Estimated by a model fitted to DFT

Formula  Functional  Remark  Work of separation [J/m²]
C49 ZrSi₂(021)/hcp Tl(101̄0) stack  surrogate r²SCAN+rVV10  -  1.1
L12 VIr₃(110)/monoclinic Sr₂Ru₃O₁₀(100) stack  surrogate r²SCAN+rVV10  -  3.06
orthorhombic ScSi(010)/rhombohedral RbDyS₂(101̄4) stack  surrogate r²SCAN+rVV10  this method failed a lab check: work of separation  1.2
Y(0001)/C-terminated tungsten carbide-structured WC(0001) interface  surrogate r²SCAN+rVV10  this method has passed no lab check, and failed one on pairs that react  6.24
cubic BaMoO₃(100)/cubic HfRu(100) stack  surrogate r²SCAN+rVV10  -  3.66
trigonal BaMg₂Sb₂(0001)/ε-ZnO₂H₂(010) stack  surrogate r²SCAN+rVV10  -  1.56
cubic SrMg(111)/cubic Nb₃Pt(110) stack  surrogate r²SCAN+rVV10  -  2.87
P-3m1 MgBr2(0001) on P21/m HfSe3(10-1)  surrogate r²SCAN+rVV10  -  0.23
trigonal SiTe₂(0001)/L10 MnPt(110) stack  surrogate r²SCAN+rVV10  -  1.8
cubic Ir(111)/monoclinic ZrSe₃(001) stack  surrogate r²SCAN+rVV10  this method failed a lab check: work of separation  1.48
cubic Ge(111)/cubic Rb₂SnCl₆(110) stack  surrogate r²SCAN+rVV10  -  0.52
rutile RuO₂(100)/monoclinic In₂Ge₂O₇(010) stack  surrogate r²SCAN+rVV10  this method failed a lab check: work of separation  1.04
P63/mmc Ta4AlC3(0001) on Fd-3m HfW2(100)  surrogate r²SCAN+rVV10  -  4.88
Pnma Cr3C2(001) on Fm-3m CoSi2(110)  surrogate r²SCAN+rVV10  -  4.29
tetragonal Nb₃Si₂(100)/bcc Li(110) stack  surrogate r²SCAN+rVV10  -  2.16
W(110)/olivine-structured BeAl₂O₄(101) interface  surrogate r²SCAN+rVV10  this method failed a lab check: a work of adhesion's change between two substrates  2.09
Fm-3m BaS(100) on Amm2 BaTiO3(100)  surrogate r²SCAN+rVV10  -  0.76
α-Pa(110)/bcc Cs(100) stack  surrogate r²SCAN+rVV10  -  0.71
body-centered tetragonal In(110)/hexagonal TaB₂(101̄1) stack  surrogate r²SCAN+rVV10  -  1.52
Cu(111)/Ta-terminated ε-Fe2N-structured Ta₂N(101̄1) interface  surrogate r²SCAN+rVV10  this method has passed no lab check, and failed one on pairs that react  3.89
I4/mcm Fe2B(101) on P-421m BaS3(100)  surrogate r²SCAN+rVV10  this method failed a lab check: work of separation  1.86
tetragonal Ti₅Te₄(100)/trigonal CaSb₂O₆(101̄1) stack  surrogate r²SCAN+rVV10  this method failed a lab check: work of separation  1.31
Cmc21 Cs2Se3(010) on I4/mmm La2O2Te(102)  surrogate r²SCAN+rVV10  -  0.43
Immm V3B4(110) on Amm2 La4O4Se3(100)  surrogate r²SCAN+rVV10  this method failed a lab check: work of separation  1.62
fcc Ag(110)/monoclinic Al₂O₃(100) stack  surrogate r²SCAN+rVV10  this method failed a lab check: work of separation  0.58
trigonal MgBr₂(0001)/rhombohedral KPrTe₂(0001) stack  surrogate r²SCAN+rVV10  -  0.17
C40 TaGe₂(101̄0)/hexagonal TiSe(101̄0) stack  surrogate r²SCAN+rVV10  -  1.51
bcc Cr(100)/perovskite SrBiO₃(010) stack  surrogate r²SCAN+rVV10  this method failed a lab check: work of separation  4.06
hexagonal YGa₂(101̄1)/hexagonal CaAgAs(101̄0) stack  surrogate r²SCAN+rVV10  this method failed a lab check: work of separation  1.89
Pnma LaInO3(100) on Fm-3m NaCl(100)  surrogate r²SCAN+rVV10  -  0.53
F-43m CdSe(110) on I-42d CdSiAs2(101)  surrogate r²SCAN+rVV10  -  0.57
tetragonal Sn(100)/orthorhombic BaBr₂(001) stack  surrogate r²SCAN+rVV10  this method failed a lab check: work of separation  0.36